# Machine-learning estimates for possibly hypothetical materials (not simulated directly)

glassy Si0.65Ti0.35O1.17N0.55 | ML-r2SCAN (remark: a learned potential made the glass) | formation energy -2.3 eV atom⁻¹
glassy Ge9As26Se52S13 (at.%) | ML-r2SCAN+D3 (remark: a learned potential made the glass) | formation energy -0.1 eV atom⁻¹
glassy (SrO)0.55(MgO)0.24(SiO2)0.21 | ML-r2SCAN (remark: a learned potential made the glass) | formation energy -3.1 eV atom⁻¹
glassy (SiO2)0.758(Al2O3)0.161(Y2O3)0.081 | ML-r2SCAN (remark: a learned potential made the glass) | formation energy -3.1 eV atom⁻¹
glassy Sb34Te19S47 (at.%) | ML-r2SCAN+D3 (remark: a learned potential made the glass) | formation energy -0.1 eV atom⁻¹
glassy SiO2–Ta2O5–Y2O3 (88.9 mol% SiO2, 6.1 mol% Ta2O5, 5 mol% Y2O3) | ML-r2SCAN (remark: a learned potential made the glass) | formation energy -3.0 eV atom⁻¹
glassy Ga19La12Te59Se10 (at.%) | ML-r2SCAN+D3 (remark: a learned potential made the glass) | formation energy -0.4 eV atom⁻¹
glassy Ge40As17Te43 (at.%) | ML-r2SCAN+D3 (remark: a learned potential made the glass) | formation energy 0.1 eV atom⁻¹
glassy Ge22Si6As17Te17Se38 (at.%) | ML-r2SCAN+D3 (remark: a learned potential made the glass) | formation energy -0.1 eV atom⁻¹
amorphous Y81Ta10As9 oxide | ML-r2SCAN (remark: a learned potential made the glass) | formation energy -3.4 eV atom⁻¹
amorphous Ta70As30 oxide | ML-r2SCAN (remark: a learned potential made the glass) | formation energy -2.6 eV atom⁻¹
amorphous Si80La20 oxynitride with 20% N | ML-r2SCAN (remark: a learned potential made the glass) | formation energy -2.7 eV atom⁻¹